formula  space group  functional  imaginary dielectric function ε_2 (interband only) at 3 eV
Sr6IrRh  P-31c  ML-DFT (r2SCAN)  5.52
Ni3V2  No. 63  ML-DFT (r2SCAN)  28.0
As3Ca3Pd2  No. 146  ML-DFT (r2SCAN)  10.3
CoCsH3  No. 194  ML-DFT (r2SCAN)  0.666
CuPd2Zr3  No. 65  ML-DFT (r2SCAN)  7.12
Ba2Mg3Au5  P-4m2  ML-DFT (r2SCAN)  5.64
LaMgRu  C2/m  ML-DFT (r2SCAN)  14.7
AuNa2NiPdPt  No. 6  ML-DFT (r2SCAN)  10.0